Output of a DFT surrogate for real and hypothetical materials

When SrLaMgFeO6 (#7) is calculated with ML-r2SCAN, the bulk modulus is 153 GPa.
When a Sn vacancy (VSn) in Rb2SnTe5 (#140) is calculated with ML-DD-RSH-CAM (remark: further charges may be stable), the transition level above valence band (0/-1) is 0.68 eV.